Estimates for ideal, clean interfaces

{"compound": "F-43m CuI(111)B on P4/mmm Ca3BN3(110)", "method": "surrogate r²SCAN+rVV10", "work of separation [J m⁻²]": 0.39}
{"compound": "ZnSnSb2 (100) with a FeGa3 (001) overlayer", "method": "surrogate r²SCAN+rVV10", "work of separation [J m⁻²]": 1.66}
{"compound": "Pt(001) on GaN(10−10) (wurtzite structure)", "method": "surrogate r²SCAN+rVV10", "remark": "this method failed its lab check", "work of separation [J m⁻²]": 2.76}
{"compound": "NbAu2 (10-10) with a NbSe2 (0001) overlayer", "method": "surrogate r²SCAN+rVV10", "work of separation [J m⁻²]": 2.37}
{"compound": "HgIn (10-14) with an AuZn (111) overlayer", "method": "surrogate r²SCAN+rVV10", "work of separation [J m⁻²]": 1.72}
{"compound": "BaI2 (101) with an IrSi (011) overlayer", "method": "surrogate r²SCAN+rVV10", "remark": "this method failed a lab check: work of separation", "work of separation [J m⁻²]": 0.61}
{"compound": "TlBiS2 (10-11) with a CaS (100) overlayer", "method": "surrogate r²SCAN+rVV10", "work of separation [J m⁻²]": 0.41}
{"compound": "Fm-3m LuS(100) on P-4m2 Si3Ge(110) [diamond structure (100)]", "method": "surrogate r²SCAN+rVV10", "remark": "this method failed a lab check: work of separation", "work of separation [J m⁻²]": 1.95}
{"compound": "Cr (100) with an YbSi2 (10-11) overlayer", "method": "surrogate r²SCAN+rVV10", "work of separation [J m⁻²]": 2.53}
{"compound": "Pnma ZrPtGe(100) on Fd-3m LaMg2(100)", "method": "surrogate r²SCAN+rVV10", "work of separation [J m⁻²]": 2.67}
{"compound": "LiPb (11-20) with a Sr3SnO (100) overlayer", "method": "surrogate r²SCAN+rVV10", "work of separation [J m⁻²]": 1.15}
{"compound": "YMg (111) with a hexagonal Co (10-11) overlayer", "method": "surrogate r²SCAN+rVV10", "work of separation [J m⁻²]": 3.01}